Surrogate-model predictions

According to ML-predicted r2SCAN+rVV10, trigonal SnS₂ (0001) grown on rhombohedral AgScO₂ (011̄2) has an ideal work of separation (W_sep) of 0.5 J/m2.
At the ML-predicted r2SCAN+rVV10 level, P42/mnm RuO2(101) on I4/mcm V5Si3(101) shows an ideal work of separation (W_sep) of 4.4 J/m2.
At the ML-predicted r2SCAN+rVV10 level, Pnma HfSi(210) on Pca21 HfO2(100) (remark: this method failed a lab check: work of separation) shows an ideal work of separation (W_sep) of 1.7 J/m2.
According to ML-predicted r2SCAN+rVV10, cubic Nb₃Sn (110) grown on hexagonal NbB₂ (101̄1) has an ideal work of separation (W_sep) of 4.4 J/m2.
At the ML-predicted r2SCAN+rVV10 level, orthorhombic PdSe₂ (001) grown on cubic NaBr (110) shows an ideal work of separation (W_sep) of 0.2 J/m2.
According to ML-predicted r2SCAN+rVV10, cubic LaRu₂ (110) grown on hexagonal AuSn (0001) has an ideal work of separation (W_sep) of 3 J/m2.
According to ML-predicted r2SCAN+rVV10, cubic ScPt₃ (110) grown on cubic SrTl (100) has an ideal work of separation (W_sep) of 3.1 J/m2.
According to ML-predicted r2SCAN+rVV10, rhombohedral PdCoO₂ (011̄5) grown on orthorhombic HfSi (210) has an ideal work of separation (W_sep) of 3.2 J/m2.
At the ML-predicted r2SCAN+rVV10 level, orthorhombic ZrSi (111) grown on fcc Cu (111) shows an ideal work of separation (W_sep) of 2.8 J/m2.
At the ML-predicted r2SCAN+rVV10 level, tetragonal W₂B (101) grown on PbFCl-type LaSF (101) (remark: this method failed a lab check: work of separation) shows an ideal work of separation (W_sep) of 1.6 J/m2.
According to ML-predicted r2SCAN+rVV10, orthorhombic CoB (210) grown on tetragonal NbAs (001) has an ideal work of separation (W_sep) of 4.6 J/m2.
According to ML-predicted r2SCAN+rVV10, bcc Na (110) grown on hexagonal Dy (101̄1) has an ideal work of separation (W_sep) of 0.9 J/m2.
At the ML-predicted r2SCAN+rVV10 level, the Ir (111)/V₂C (111) interface (remark: this method has passed no lab check, and failed one on pairs that react) shows a separation work of 4.7 J/m2.
According to ML-predicted r2SCAN+rVV10, Ag(001) on Li-ended LiAlO2(101) (γ-LiAlO2 structure) (remark: this method failed a lab check: a work of adhesion's change between two substrates) has a separation work of 0.5 J/m2.
According to ML-predicted r2SCAN+rVV10, orthorhombic AlInN₂ (100) [wurtzite (11-20)] grown on orthorhombic LaYO₃ (110) has an ideal work of separation (W_sep) of 2.5 J/m2.
According to ML-predicted r2SCAN+rVV10, P4/mmm CuAu(110) on Cmcm YGe(001) has an ideal work of separation (W_sep) of 2.5 J/m2.
At the ML-predicted r2SCAN+rVV10 level, fcc Ag (100) grown on orthorhombic SrNbO₃ (101) shows an ideal work of separation (W_sep) of 1.4 J/m2.
At the ML-predicted r2SCAN+rVV10 level, cubic La (110) grown on orthorhombic W₂C (010) shows an ideal work of separation (W_sep) of 3.9 J/m2.
According to ML-predicted r2SCAN+rVV10, hexagonal Hf (101̄1) grown on pyrite-type CuS₂ (110) has an ideal work of separation (W_sep) of 5.4 J/m2.
According to ML-predicted r2SCAN+rVV10, hexagonal Hf₅Si₃ (0001) grown on 4H-CdBr₂ (0001) [4H polytype] (remark: this method failed a lab check: work of separation) has an ideal work of separation (W_sep) of 1.2 J/m2.
According to ML-predicted r2SCAN+rVV10, cubic LaB₆ (111) grown on rhombohedral YOF (0001) (remark: this method failed a lab check: work of separation) has an ideal work of separation (W_sep) of 0.5 J/m2.
At the ML-predicted r2SCAN+rVV10 level, β-YSF (0001) grown on rhombohedral Ba₂NF (0001) shows an ideal work of separation (W_sep) of 1.3 J/m2.
At the ML-predicted r2SCAN+rVV10 level, rock-salt NaH (100) grown on cubic Ca₃BiN (100) shows an ideal work of separation (W_sep) of 0.5 J/m2.
At the ML-predicted r2SCAN+rVV10 level, cubic ScPd₃ (100) grown on fcc Ni (111) shows an ideal work of separation (W_sep) of 3.9 J/m2.